Surrogate-model predictions

* film of P21/c MoO2(10-1) on Pm-3m BaMoO3(111): surrogate r2SCAN+rVV10 ideal work of separation (W_sep) 3.2 J/m2
* film of Fm-3m Cu(111) on Im-3m Cr(110): surrogate r2SCAN+rVV10 ideal work of separation (W_sep) 3.8 J/m2
* film of Pnma BaCu2S2(101) on F-43m AlAs(111)B: surrogate r2SCAN+rVV10 ideal work of separation (W_sep) 1.2 J/m2
* film of F-43m ScPdSb(110) on P-4m2 InGaP2(100) [zincblende (110)]: surrogate r2SCAN+rVV10 ideal work of separation (W_sep) 1.4 J/m2
* Pnnm PtGe2(010) on Pm-3m NbO(100): surrogate r2SCAN+rVV10 ideal work of separation (W_sep) 2.8 J/m2
* film of I-42d CuInTe2(001) on P-31m CdAs2O6(10-11): surrogate r2SCAN+rVV10 ideal work of separation (W_sep) 0.5 J/m2
* Im-3m Ta(110) on R-3m KErS2(10-14): surrogate r2SCAN+rVV10 (remark: this method failed a lab check: work of separation) ideal work of separation (W_sep) 1.5 J/m2
* Cd(0001) on top of lithium metasilicate-type Li2SiO3(100): surrogate r2SCAN+rVV10 (remark: this method failed a lab check: a work of adhesion's change between two substrates) separation work 0.3 J/m2
* Pnma BaBr2(001) on P-3m1 BaMg2Bi2(0001): surrogate r2SCAN+rVV10 ideal work of separation (W_sep) 0.7 J/m2
* P-6m2 NbN(10-10) on F-43m ScPdSb(100): surrogate r2SCAN+rVV10 (remark: this method failed a lab check: work of separation) ideal work of separation (W_sep) 1.5 J/m2
* film of Pca21 ZrO2(110) on P2/c ScNbO4(010): surrogate r2SCAN+rVV10 ideal work of separation (W_sep) 1.9 J/m2
* P63/mmc Be(0001) on I4/mmm WSi2(001): surrogate r2SCAN+rVV10 ideal work of separation (W_sep) 2.5 J/m2